# Properties predicted by machine learning for known or invented materials (not calculations)

| crystal | space group | theory | mean interband ε2 from 800 to 2500 nm |
|---|---|---|---|
| TiRuO4 | Cmmm | ML-r²SCAN+U | 3.2 |